Compound; Symmetry; Method; Work function [eV]
Ta5AlC2(121); #71; ML-r²SCAN; 4.3